Estimates from a network trained on simulations for possibly hypothetical materials (not first-principles results):

Q: What does ML-r2SCAN with HSE06 band edges give for a Ge-on-Si antisite (GeSi) in Ge2Si (Cmcm, #63) (under the most favorable growth conditions for the defect) (remark: further charges may be stable)?
A: The formation energy with the Fermi level at midgap is -0.05 eV.

Q: What does an ML model of the study of a defect (r2SCAN, against HSE06's band edges) give for Mg at an interstitial site (Mg_i) in C13H17NO2Se (P-1, #2) (remark: further charges may be stable)?
A: The formation energy of the defect with the Fermi level at mid-gap, under growth conditions that favour it is 3.79 eV.